Estimated by a model fitted to DFT

According to surrogate HSE06, Sr on Zr's site next to interstitial Co in monoclinic ZrO2 (P21/c) has a complex binding energy, Sr_Zr(-2) + Co_i(-1) → Sr_Zr–Co_i(-3) of 0.11 eV.
At the ML-r2SCAN level, C-vacancy-assisted migration of C-site vanadium in 3C-SiC (F-43m, No. 216) (1+ charge state) shows a migration barrier of 5.45 eV.
At the ML-estimated HSE06 level, the 1NN complex of a single O vacancy with a single Re atom replacing Al in alpha-Al2O3 (remark: shallow levels aren't counted) shows a +2/+1 thermodynamic level (from VBM) of 3.23 eV.
At the surrogate HSE06 level, C on Hf's site next to Nb on Hf's site in monoclinic HfO2 (P21/c) shows a complex binding energy for total charge -5 of 0.03 eV.
According to ML-HSE06, Cd on Ga's site next to Hf on Ga's site in wurtzite GaN has a binding energy with pair and constituents neutral of 3.29 eV.
At the ML-estimated HSE06 level, the N_S-Si_S pair in 2H-MoS2 (P63/mmc) shows a binding energy (positive if they attract) (N_S(0) + Si_S(0) → N_S–Si_S(0)) of 0.77 eV.
At the ML-estimated r2SCAN level, F_i in the +1 charge state in SiO2 (P3221) (α-quartz) shows a rate-limiting migration barrier of 1.08 eV.
According to ML-predicted HSE06, Nb substituting for Al next to an extra, interstitial Ni atom in wurtzite AlN has a binding energy associated with Nb_Al(-1) + Ni_i(0) → Nb_Al–Ni_i(-1) of 1.01 eV.
According to ML-predicted HSE06, an empty O lattice site with one Ca atom in place of a host La atom as its nearest neighbour in hexagonal La2O3 (P-3m1) has a binding energy (positive if they attract) (Ca_La(-1) + v_O(+1) → Ca_La–v_O(0)) of 0.24 eV.
At the ML-HSE06 level, an In_Ga substitution paired with an extra, interstitial chlorine atom in β-Ga2O3 (remark: shallow levels aren't counted) shows a transition level above valence band (+1/0) of 2.69 eV.
At the ML-estimated r2SCAN level, Mn(i) in the +2 charge state in GeO2 (rutile) shows a migration barrier of 0.77 eV.
According to estimated HSE06, a single Ca atom replacing In and Fe at an interstitial site on neighbouring sites in bixbyite In2O3 (remark: shallow levels aren't counted) has a +1/0 thermodynamic level (from VBM) of 2.34 eV.
According to estimated HSE06, the Li_Zn-P_O pair in wurtzite ZnO (P63mc) (remark: shallow levels aren't counted) has a 0/-1 level relative to the VBM of 1.7 eV.
At the ML-estimated HSE06 level, Zr_int, q = +2 in YF3 (Pnma) (orthorhombic) shows a migration energy of 1.62 eV.
At the estimated HSE06 level, the Ga_C-Sb_C pair in C (Fd-3m) shows a binding energy, neutral complex from neutral partners of 3.86 eV.
According to estimated HSE06, one N atom in an interstitial position directly beside an interstitial Na atom in diamond cubic Si (remark: shallow levels aren't counted) has an energy of the +2/+1 transition above the valence band top of 0.06 eV.